Estimates, from a fitted model

# ML-estimated band gap [eV]; ML-estimated θ_D [kelvin]; ML-estimated average volume per atom [Å³]
Ti0.86Cu0.14O2, 2.44 603 11.18
GeS0.11Se0.89, 1.21 226 22.7
P2SeO7, 5.58 365 12.86
Cd0.99Bi0.01O, 2.47 339 13.03
Sb2S0.06Te2.94, 0.30 164 31.8
Ba0.06Ca2.94V2O8, 3.58 451 13.20
VP(SO4)2, 2.62 395 12.72
CuGa0.98In0.02S2, 2.43 349 18.84